Crystal, Symmetry, System, Method, Four phonon percent of heat carrying phonons scattering
Cd5OSe4, I-4m2, at 300 K, ML-r²SCAN, 28.4